Machine-learning estimates, not calculations

- polar orthorhombic HfO2, As on the O sublattice and W on the Hf sublattice on neighbouring sites: estimated HSE06 (remark: shallow levels aren't counted) -1/-2 thermodynamic level (from VBM) 4.93 eV